ML estimates for materials that may not exist:

SiAlScON glass (29.5 at.% Si, 4.7 at.% Al, 4.7 at.% Sc, 37.3 at.% O and 23.8 at.% N) was studied in ML-r2SCAN meta-GGA (remark: a learned potential made the glass), where its formation energy equals -2.2 eV/atom.
Within ML-HSE06 hybrid DFT, SrCdO2 (R-3m, #166) is found to have an estimated band gap of 3.1 eV.
Within ML-r2SCAN+rVV10 with HSE06 band edges, Im-3m Ra(110) on F-43m ZnS(110) (remark: this method failed a lab check) is found to have an electron barrier of 0.9 eV.
Within ML-r2SCAN with HSE06 band edges, Va_O in Li4In2O9 (P-3c1, #165) (at the allowed chemical potentials that minimize its formation energy) (remark: further charges may be stable) is found to have a formation energy with Fermi level in mid gap of 0.5 eV.
Within ML-r2SCAN meta-GGA, cadmium cobaltite (P2/m, #10) is found to have a mean lattice thermal conductivity with one isotope of each element at 300 K by the Boltzmann equation in r2SCAN of 19 W/(m K).
CaMg30MnO32 (P4/mmm) was studied in ML-r2SCAN+U, where its formation energy equals -3.0 eV/atom.
a film of NbRh on AlGaN2 (0001) was studied in ML-r2SCAN with HSE06 band edges (remark: this method failed a lab check), where its electron barrier equals 1.6 eV.
Mg2O(CN2) (C2/m, #12) was studied in ML-r2SCAN+rVV10, where its hole mass equals 1.8 m_e.
Fe(NO3)F (Pna21, #33) was studied in ML-r2SCAN+U, where its electron effective mass equals 9 m_e.
Within ML-HSE06 + spin-orbit coupling, the In0.4375Al0.5625As0.6875Sb0.3125/GaSb interface (substrate: In0.4375Al0.5625Sb(001)) (remark: this method failed a lab check) is found to have a hole barrier from the first layer into the second of -0.4 eV.
Within ML-r2SCAN+rVV10, a rhombohedral Sb (0001)/tetragonal Ba2OTe (001) junction (remark: this method failed a lab check) is found to have a work of separation of 0.3 J/m².
Within ML-r2SCAN meta-GGA, Zr2TiAu (210) (P42/mmc, #131) is found to have a work function of 3.7 eV.
K2FeSiS4 (Pmn21, #31) was studied in ML-r2SCAN meta-GGA, where its mean linear thermal expansion at 300 K equals 21 ppm/K.
Within ML-r2SCAN+rVV10 with HSE06 band edges, cubic CaTe (100)/orthorhombic SrCaSn (100) is found to have a valence offset (film less substrate) of -1.7 eV.
Within ML-HSE06 hybrid DFT, Sr8Ca14Al2O25 (Cmc21, #36) is found to have an electronic permittivity of 3.2.
SnC8ThAl2N5 (P4/mmm, #123) was studied in ML-r2SCAN meta-GGA, where its estimated band gap equals 1.4 eV.
Within ML-r2SCAN meta-GGA, phosphorus calcium oxide glass (P0.77Ca0.23O2.155) (remark: a learned potential made the glass) is found to have a static dielectric constant of 6.0.
Zr and Sc on each other's sites in Sc5Zr5Bi6 (Amm2, #38) (charge: 0) was studied in ML-r2SCAN meta-GGA, where its energy to exchange two nearby atoms equals 0.2 eV.
Within ML-r2SCAN meta-GGA, Mg5Ta10Si2Ge6 (P-31m) is found to have a shear modulus of 72 GPa.
Within ML-r2SCAN meta-GGA, Bi6ZnO8(MoO4)2 (C2, #5) is found to have a bulk modulus of 51 GPa.
an orthorhombic SrSn (010)/hexagonal MgTe (11-20) junction was studied in ML-r2SCAN+rVV10 (remark: this method failed a lab check), where its work of separation equals 0.6 J/m².
Within ML-r2SCAN meta-GGA, BaCuAlGe2S7 (P31, #144) is found to have an electronic permittivity by r2SCAN of 5.8.
Ba2CuPd (Amm2) was studied in ML-r2SCAN meta-GGA, where its formation energy equals -0.3 eV/atom.
NaLa3CdO6 (P21/c) was studied in ML-r2SCAN meta-GGA, where its estimated band gap equals 3.4 eV.